Rough figures, taken from calculations and perturbed at random.

Applied to silicon contacted by amorphous Ti$_{0.50}$Si$_{0.50}$ (sample 1) with B in place of Si at site 1 of plane 5 (4 neighboring Si atoms), approximate HSE06+SOC gives the shift of the electron barrier as 0.93 eV.
Estimated shift of the electron barrier for B substituting for Ge in plane 4 (site 3, 3 Ge and 1 Si neighbors) at the a-Ti$_{0.50}$(Si,Ge)0.50/Si$_{0.5}$Ge$_{0.5}$ interface, sample 3 (approximate HSE06 (Ansatz, unrelaxed)): 0.8 eV.
Evaluating the shift of the electron barrier for B for Si in plane 3 (site 1, with 4 Si as neighbours) at a contact of amorphous Ti0.50Si0.50 on Si, wide sample 1 with approximate HSE06 (VASP, unrelaxed, spin: True) gives 0.13 eV.
The table lists the approximate r2SCAN (VASP, relaxed) shift of the electron barrier for P substituting for Ge in plane 4 (site 4, 1 Ge and 3 Si neighbors) at the a-Ti$_{0.33}$(Si,Ge)0.67/Si$_{0.5}$Ge$_{0.5}$ interface, sample 2 as about -0.9 eV.
For Ga_Si at the a-Ti$_{0.50}$Si$_{0.50}$/Si contact (plane 5, site 3, 4 Si neighbours, wide sample 3), the shift of the electron barrier expected from approximate r2SCAN (VASP, relaxed, k points: 3) is about 0.4 eV.
The shift of the electron barrier for aluminum replacing silicon at site 4 (surrounded by 2 Co and 3 Si) in atomic plane 2 of sample 1 of an amorphous Co$_{0.50}$Si$_{0.50}$ contact on silicon, according to approximate HSE06+SOC, is -0.08 eV.
We consider Sn for Si in the film (site 11, with 7 Ti and 2 Si as neighbours) at a contact of amorphous Ti0.50Si0.50 on Si, sample 17, for which the approximate r2SCAN (VASP, relaxed, spin orbit: False) shift of the electron barrier is about 0.04 eV.
